Predictions of a model fitted to DFT

ErMg (100) (Pm-3m) contact to CdAs2O6 (10-10) (P-31m) by ML-r2SCAN+rVV10 with HSE06 band edges (remark: this method failed a lab check; 4f levels left out) => n-type Schottky barrier height 0.07 eV
Im-3m Li(100) on P42/mnm TiO2(101) by ML-r2SCAN+rVV10 with HSE06 band edges (remark: this method failed a lab check) => n-type Schottky barrier height 0.38 eV
I4/mcm Co2B(110) on I-43d Bi4Si3O12(100) by ML-r2SCAN+rVV10 with HSE06 band edges (remark: this method failed a lab check) => n-type Schottky barrier height 2.37 eV
Pr (0001) (P63/mmc) contact to NdAlO3 (11-20) (R-3c) by ML-r2SCAN+rVV10 with HSE06 band edges (remark: this method failed a lab check; 4f levels left out) => n-type Schottky barrier height 1.08 eV
RuAl (110) (Pm-3m) contact to Au2O3 (110) (Fdd2) by ML-r2SCAN+rVV10 with HSE06 band edges (remark: this method failed a lab check) => n-type Schottky barrier height 1.22 eV
Fm-3m HfC(100) on P-4m2 CdZnTe2(100) [zincblende (110)] by ML-r2SCAN+rVV10 with HSE06 band edges (remark: this method failed a lab check) => n-type Schottky barrier height 0.97 eV
MgAg (110) (Pm-3m) contact to CuGaTe2 (110) (I-42d) by ML-r2SCAN+rVV10 with HSE06 band edges (remark: this method failed a lab check) => n-type Schottky barrier height 0.65 eV
ScSi (111) (Cmcm) contact to MoSe2 (0001) (P63/mmc) by ML-r2SCAN+rVV10 with HSE06 band edges (remark: this method failed a lab check) => n-type Schottky barrier height 0.39 eV
SmRh (110) (Pm-3m) contact to HfZrO4 (001) (P21) [ferroelectric hafnia (100)] by ML-r2SCAN+rVV10 with HSE06 band edges (remark: this method failed a lab check; 4f levels left out) => n-type Schottky barrier height 1.26 eV
TaS2 (0001) (P63/mmc) contact to In6WO12 (11-20) (R-3) by ML-r2SCAN+rVV10 with HSE06 band edges (remark: this method failed a lab check) => n-type Schottky barrier height 2.77 eV
NiSi2 (110) (Fm-3m) contact to Lu2O3 (100) (Ia-3) by ML-r2SCAN+rVV10 with HSE06 band edges (remark: this method failed a lab check) => n-type Schottky barrier height 2.19 eV
MoSi2 (001) (I4/mmm) contact to CdSe (10-10) (P63mc) by ML-r2SCAN+rVV10 with HSE06 band edges (remark: this method failed a lab check) => n-type Schottky barrier height 0.05 eV
TiTc (110) (Pm-3m) contact to AlAsO4 (01-12) (P3121), lattice match 2 by ML-r2SCAN+rVV10 with HSE06 band edges (remark: this method failed a lab check) => n-type Schottky barrier height 1.14 eV
IrGe (011) (Pnma) contact to MoSe2 (0001) (P63/mmc) by ML-r2SCAN+rVV10 with HSE06 band edges (remark: this method failed a lab check) => n-type Schottky barrier height 0.57 eV
NiSi (001) (Pnma) contact to AlF3 (10-14) (R-3c) by ML-r2SCAN+rVV10 with HSE06 band edges (remark: this method failed a lab check) => n-type Schottky barrier height 3.39 eV
AuZn (100) (Pm-3m) contact to YCuO2 (11-20) (P63/mmc) by ML-r2SCAN+rVV10 with HSE06 band edges (remark: this method failed a lab check) => n-type Schottky barrier height 1.63 eV
ZrNi3 (10-11) (P63/mmc) contact to SiSe2 (010) (Ibam) by ML-r2SCAN+rVV10 with HSE06 band edges (remark: this method failed a lab check) => n-type Schottky barrier height 1.11 eV
P6/mmm LaZn5(0001) on Pm-3m BaSnO3(110) by ML-r2SCAN+rVV10 with HSE06 band edges (remark: this method failed a lab check) => n-type Schottky barrier height -0.62 eV
Ag2F (10-10) (P-3m1) contact to Bi2O2Se (103) (I4/mmm) by ML-r2SCAN+rVV10 with HSE06 band edges (remark: this method failed a lab check) => n-type Schottky barrier height -0.05 eV
Sc2C (0001) (P-3m1) contact to Zr3GeO8 (101) (I-42m) by ML-r2SCAN+rVV10 with HSE06 band edges (remark: this method failed a lab check) => n-type Schottky barrier height 0.72 eV
I4/mcm Zr2Si(001) on Fm-3m SrS(100) by ML-r2SCAN+rVV10 with HSE06 band edges (remark: this method failed a lab check) => n-type Schottky barrier height 0.14 eV
AuSn (10-10) (P63/mmc) contact to Sc2Te3 (001) (Fddd) by ML-r2SCAN+rVV10 with HSE06 band edges (remark: this method failed a lab check) => n-type Schottky barrier height 0.24 eV
TaO2 (100) (P42/mnm) contact to NiO (100) (Fm-3m) by ML-r2SCAN+rVV10 with HSE06 band edges (remark: this method failed a lab check) => n-type Schottky barrier height 2.16 eV
CrB4 (001) (Pnnm) contact to LiHF2 (01-12) (R-3m) by ML-r2SCAN+rVV10 with HSE06 band edges (remark: this method failed a lab check) => n-type Schottky barrier height 3.98 eV
Fm-3m Co2FeAl(100) on Fm-3m RbI(110), fit 3 by ML-r2SCAN+rVV10 with HSE06 band edges (remark: this method failed a lab check) => n-type Schottky barrier height 1.32 eV
Sb2Te (0001) (P-3m1) contact to RbNdS2 (0001) (R-3m) by ML-r2SCAN+rVV10 with HSE06 band edges (remark: this method failed a lab check; 4f levels left out) => n-type Schottky barrier height 2.83 eV
PdCu3 (110) (Pm-3m) contact to BaS (100) (Fm-3m), lattice match 2 by ML-r2SCAN+rVV10 with HSE06 band edges (remark: this method failed a lab check) => n-type Schottky barrier height 0.70 eV
NiSb2 (010) (Pnnm) contact to BiTaO4 (010) (Pnna) by ML-r2SCAN+rVV10 with HSE06 band edges (remark: this method failed a lab check) => n-type Schottky barrier height 2.29 eV
TiN (100) (Fm-3m) contact to Zr3GeO8 (001) (I-42m) by ML-r2SCAN+rVV10 with HSE06 band edges (remark: this method failed a lab check) => n-type Schottky barrier height 1.19 eV
Zn (0001) (P63/mmc) contact to AgInO2 (01-12) (R-3m) by ML-r2SCAN+rVV10 with HSE06 band edges (remark: this method failed a lab check) => n-type Schottky barrier height -0.06 eV
Sr2Nb5O9 (001) (P4/mmm) contact to ZrSe3 (001) (P21/m) by ML-r2SCAN+rVV10 with HSE06 band edges (remark: this method failed a lab check) => n-type Schottky barrier height 0.24 eV
Zr (0001) (P63/mmc) contact to InGaO3 (0001) (P63/mmc) by ML-r2SCAN+rVV10 with HSE06 band edges (remark: this method failed a lab check) => n-type Schottky barrier height -0.37 eV